Estimates for ideal, clean interfaces

Within surrogate r2SCAN+rVV10, R-3c Zr3O(10-11) on Pa-3 RuS2(100) (remark: this method failed a lab check: work of separation) is found to have a work of separation of 3.96 J/m².

Within surrogate r2SCAN+rVV10, Fm-3m AgCl(100) on F-43m ZnS(110) is found to have a work of separation of 0.47 J/m².

P$\bar{3}$m1 MgI$_{2}$(0001)/Ibam Ba$_{2}$ZnSb$_{2}$(110) was studied in surrogate r2SCAN+rVV10, where its work of separation equals 0.22 J/m².

Within surrogate r2SCAN+rVV10, P4/mmm CoPt(100)/I4/mmm NbGa$_{3}$(001) is found to have a work of separation of 4.06 J/m².

4H SiC(10$\bar{1}$0)/R$\bar{3}$ CaSnF$_{6}$(01$\bar{1}$2) was studied in surrogate r2SCAN+rVV10, where its work of separation equals 2.66 J/m².

Fm$\bar{3}$m NbN(100)/Fd$\bar{3}$m Si(100) was studied in surrogate r2SCAN+rVV10 (remark: this method failed a lab check: work of separation), where its work of separation equals 1.73 J/m².

Within surrogate r2SCAN+rVV10, Pm$\bar{3}$m TaIr$_{3}$(100)/Fm$\bar{3}$m Co$_{2}$MnSi(110) is found to have a work of separation of 5.21 J/m².

Pnma Ca$_{2}$GeO$_{4}$(100)/P2/c MgWO$_{4}$(010) was studied in surrogate r2SCAN+rVV10, where its work of separation equals 0.73 J/m².

Within surrogate r2SCAN+rVV10, a film of Pd(111) on Y-terminated YB$_{2}$(0001) (aluminium diboride structure) (remark: this method has passed no lab check, and failed one on pairs that react) is found to have a work of separation of 4.4 J/m².

C2/m TiO(201)/Fm$\bar{3}$m NaCl(110) was studied in surrogate r2SCAN+rVV10 (remark: this method failed a lab check: work of separation), where its work of separation equals 0.68 J/m².

P6$_{3}$mc MoN(11$\bar{2}$0)/R$\bar{3}$m Ge$_{4}$As$_{2}$Te$_{7}$(0001) was studied in surrogate r2SCAN+rVV10 (remark: this method failed a lab check: work of separation), where its work of separation equals 1.53 J/m².

a film of Ce(111) on LaGaO$_{3}$(100) (orthorhombic perovskite structure) was studied in surrogate r2SCAN+rVV10 (remark: this method failed a lab check: a work of adhesion's change between two substrates), where its work of separation equals 2.45 J/m².

P6/mmm BaAg$_{5}$(10$\bar{1}$0)/R$\bar{3}$c Ba$_{3}$W$_{2}$O$_{9}$(11$\bar{2}$0) was studied in surrogate r2SCAN+rVV10 (remark: this method failed a lab check: work of separation), where its work of separation equals 1.23 J/m².

Pnna GeAsSe(001) on F-43m ScNiSb(110) was studied in surrogate r2SCAN+rVV10, where its work of separation equals 0.93 J/m².

Pnnm CuSe$_{2}$(101)/Fm$\bar{3}$m ThP(100) was studied in surrogate r2SCAN+rVV10, where its work of separation equals 1.79 J/m².

P4/nmm SmSF(001) on F-43m GaAs(100) was studied in surrogate r2SCAN+rVV10, where its work of separation equals 0.85 J/m².

Within surrogate r2SCAN+rVV10, a film of TiN(001) on CaO(001) (rock salt structure) (remark: this method failed a lab check: a work of adhesion's change between two substrates) is found to have a work of separation of 0.69 J/m².

Within surrogate r2SCAN+rVV10, I4/mmm ZrH$_{2}$(112)/P$\bar{3}$m1 PtTe$_{2}$(0001) is found to have a work of separation of 1.34 J/m².

Fm$\bar{3}$m YH$_{2}$(110)/P6$_{3}$/mmc C(0001) was studied in surrogate r2SCAN+rVV10, where its work of separation equals 1.02 J/m².

Within surrogate r2SCAN+rVV10, P6/mmm YGa$_{2}$(10$\bar{1}$1)/P$\bar{4}$m2 AlInP$_{2}$(100) [zincblende (110)] (remark: this method failed a lab check: work of separation) is found to have a work of separation of 1.54 J/m².

P-421c Pd4Se(001) on P63/mmc Dy(10-10) was studied in surrogate r2SCAN+rVV10, where its work of separation equals 4.11 J/m².

Fm$\bar{3}$m Pt(111)/Pnma Pd$_{3}$B(010) was studied in surrogate r2SCAN+rVV10, where its work of separation equals 3.06 J/m².

Fm$\bar{3}$m YPo(100)/Im$\bar{3}$m Mo(100) was studied in surrogate r2SCAN+rVV10, where its work of separation equals 2.6 J/m².

Within surrogate r2SCAN+rVV10, Fd$\bar{3}$m LuIr$_{2}$(110)/Fd$\bar{3}$m Ca$_{2}$Ta$_{2}$O$_{7}$(110) (remark: this method failed a lab check: work of separation) is found to have a work of separation of 1.37 J/m².

Within surrogate r2SCAN+rVV10, a film of Pt(001) on MoO$_{2}$($\bar{1}$01) (tugarinovite structure) (remark: this method has passed no lab check, and failed one on pairs that react) is found to have a work of separation of 1.68 J/m².

Within surrogate r2SCAN+rVV10, P$\bar{3}$m1 HfTe$_{2}$(0001)/Pmn2$_{1}$ Ag$_{3}$AsS$_{4}$(010) (remark: this method failed a lab check: work of separation) is found to have a work of separation of 0.33 J/m².

Within surrogate r2SCAN+rVV10, Pbcm PbO(100) on P42/mnm MgF2(110) is found to have a work of separation of 0.27 J/m².

Within surrogate r2SCAN+rVV10, P63/mmc MoTe2(0001) on Fm-3m Na2Te(111) is found to have a work of separation of 0.24 J/m².

Im$\bar{3}$m Nb(100)/Pbam Ti$_{9}$Se$_{2}$(010) was studied in surrogate r2SCAN+rVV10, where its work of separation equals 3.05 J/m².

Within surrogate r2SCAN+rVV10, P6$_{3}$/m Sr$_{3}$GaN$_{3}$(0001)/F$\bar{4}$3m BeSe(111)A is found to have a work of separation of 1.59 J/m².

Fm$\bar{3}$m Ag(100)/Cmce Ta$_{3}$I$_{7}$(001) was studied in surrogate r2SCAN+rVV10 (remark: this method failed a lab check: work of separation), where its work of separation equals 0.47 J/m².

Within surrogate r2SCAN+rVV10, Fm$\bar{3}$m Co(111)/Pm$\bar{3}$m Fe$_{4}$N(111) is found to have a work of separation of 5.14 J/m².